# Output of a DFT surrogate for possibly hypothetical materials

[ML-r²SCAN+rVV10 with HSE06 band edges] Cr(110) on a CaF2(110) substrate: electron barrier = 3.3 eV